# Neural-network predictions for possibly hypothetical materials

We ran ML-r2SCAN+rVV10 on amorphous 48.1In2O3-33.7Ga2O3-10.6P2O5-7.7GeO2 (mol%) (remark: a learned potential made the glass) and found that its dens. is 5.72 g/cm³. We ran ML-r2SCAN+rVV10 on a-Ge25Sn9Te66 (remark: a learned potential made the glass) and found that its dens. is 5.60 g/cm³. When amorphous Zr38W62 is calculated with ML-DFT-r2SCAN (remark: a learned potential made the glass), the dens. is 13.22 g/cm³. When amorphous Al89Ba11 oxide is calculated with ML-r2SCAN+rVV10 (remark: a learned potential made the glass), the dens. is 3.45 g/cm³. When amorphous 35.1Nb2O5-37.3SrO-14.2Al2O3-13.4TiO2 (mol%) is calculated with ML-r2SCAN+rVV10 (remark: a learned potential made the glass), the dens. is 4.30 g/cm³. We ran ML-r2SCAN+rVV10 on a-Sb58Ge9Se10Te23 (remark: a learned potential made the glass) and found that its dens. is 5.88 g/cm³. When a-AlO1.091N0.273 is calculated with ML-r2SCAN+rVV10 (remark: a learned potential made the glass), the dens. is 3.12 g/cm³. When amorphous 93.6TiO2-6.4Bi2O3 (mol%) is calculated with ML-r2SCAN+rVV10 (remark: a learned potential made the glass), the dens. is 4.70 g/cm³. We ran ML-r2SCAN+rVV10 on amorphous Fe61Nb20Te19 oxide (remark: a learned potential made the glass) and found that its dens. is 5.02 g/cm³. When amorphous Ge25W11Ta64 is calculated with ML-r2SCAN+rVV10 (remark: a learned potential made the glass), the dens. is 14.68 g/cm³. We ran ML-r2SCAN+rVV10 on amorphous Sn47In23W19Al11 oxide (remark: a learned potential made the glass) and found that its dens. is 6.44 g/cm³. When amorphous Zn81Hf19 oxide is calculated with ML-r2SCAN+rVV10 (remark: a learned potential made the glass), the dens. is 6.55 g/cm³.